Values estimated by a neural network (not simulated directly)

When Sb on O's site in DyOF [R-3m] is calculated with ML-HSE06 (remark: further charges may be stable; 4f levels left out), the transition level above valence band (0/-1) is 3.8 eV.